Task: estimate the ML-r²SCAN+rVV10 result for a P6_3/mmc Ti2AlC(0001)/Immm V3B4(001) stack, fit 3 (remark: this method failed a lab check).
Answer: work of separation 4.49 J/m²

Task: estimate the ML-r²SCAN+rVV10 result for a P6_3/mmc BaAgSb(10-12)/Fddd RuGa2(010) stack (remark: this method failed a lab check).
Answer: work of separation 1.75 J/m²

Q: What does ML-r²SCAN+rVV10 give for a R-3m HgIn(11-20)/P6_3/mmc MoSe2(0001) stack (remark: this method failed a lab check)?
A: The work of separation is 0.41 J/m².

Q: What does ML-r²SCAN+rVV10 give for a P4/mmm FePd(001)/P6_3/mmc V2AlC(0001) stack (remark: this method failed a lab check)?
A: The work of separation is 5.19 J/m².